Surrogate-model predictions

compound  method  remark  work of separation (WoS) [J m⁻²]
I4/mmm OsAl2(110) on Amm2 La4O4Se3(100)  surrogate r2SCAN+rVV10  -  1
Pm-3m NbIr3(110) on Pnma NiGe(101)  surrogate r2SCAN+rVV10  -  4.24
tetragonal Ni<sub>3</sub>P(110)/C15 MgCu<sub>2</sub>(111) interface  surrogate r2SCAN+rVV10  -  2.88
monoclinic NbSb<sub>2</sub>(20-1)/orthorhombic SrSn(010) interface  surrogate r2SCAN+rVV10  -  1.04
B2 ErMg(111)/orthorhombic ScGe(111) interface  surrogate r2SCAN+rVV10  -  2.12
cubic BaNbO<sub>3</sub>(111)/orthorhombic Zr<sub>3</sub>AlN(001) interface  surrogate r2SCAN+rVV10  -  2.23
orthorhombic MgGeN<sub>2</sub>(010)/scheelite CaWO<sub>4</sub>(001) interface  surrogate r2SCAN+rVV10  -  1.87
triclinic Nb<sub>2</sub>Se<sub>9</sub>(010)/tetragonal BaZrN<sub>2</sub>(001) interface  surrogate r2SCAN+rVV10  -  0.69
monoclinic CuAl(001)/cubic Ni<sub>3</sub>Ge(110) interface  surrogate r2SCAN+rVV10  -  4.2
TiSi<sub>2</sub>(010) (Fddd)/rock-salt HoAs(100) interface  surrogate r2SCAN+rVV10  -  1.47
P-6m2 LiPd(0001) on Pnnm CrB4(100)  surrogate r2SCAN+rVV10  -  3.61
cubic ZrB<sub>12</sub>(100)/cubic Ag<sub>2</sub>O(100) interface  surrogate r2SCAN+rVV10  this method failed a lab check: work of separation  2.87
β-Ta<sub>2</sub>N(0001)/hexagonal NbSi<sub>2</sub>(0001) interface  surrogate r2SCAN+rVV10  -  5.1
cubic DyH<sub>2</sub>(111)/tetragonal Hf<sub>3</sub>Si<sub>2</sub>(110) interface  surrogate r2SCAN+rVV10  -  2.29
TiSi<sub>2</sub>(010) (Cmcm)/rhombohedral TlSbTe<sub>2</sub>(11-20) interface  surrogate r2SCAN+rVV10  this method failed a lab check: work of separation  1.37
hexagonal Sr(0001)/tetragonal TaO<sub>2</sub>(101) interface  surrogate r2SCAN+rVV10  -  1.53
hexagonal WC(10-11)/tetragonal NbAs(101) interface  surrogate r2SCAN+rVV10  -  3.74
β′-TaRu(101)/tetragonal WSi<sub>2</sub>(101) interface  surrogate r2SCAN+rVV10  -  4.39
hexagonal NiAs(10-11)/cubic Ti<sub>2</sub>C(110) interface  surrogate r2SCAN+rVV10  -  4.46
Pbcn W2C(010) on P6/mmm ZrB2(10-11)  surrogate r2SCAN+rVV10  -  4.42
P63/mmc Cd(0001) on P6/mmm SrAg5(0001)  surrogate r2SCAN+rVV10  -  1.72
monoclinic NbSb<sub>2</sub>(10-1)/bcc Ta(110) interface  surrogate r2SCAN+rVV10  -  2.57
tetragonal Si<sub>3</sub>Ge(112) [diamond structure (110)]/monoclinic LaNbO<sub>4</sub>(010) interface  surrogate r2SCAN+rVV10  -  0.76
cubic LaRh<sub>2</sub>(100)/cubic LaMg(110) interface  surrogate r2SCAN+rVV10  -  2.84